ZnWO4(010) contacted by hexagonal NbN(10-11)
functional: ML-r2SCAN+rVV10 with HSE06 band edges
remark: this method failed a lab check
φBn: 0.22 eV

ferroelectric orthorhombic ZrO2(100) contacted by CoSn2(110)
functional: ML-r2SCAN+rVV10 with HSE06 band edges
remark: this method failed a lab check
φBn: 1.41 eV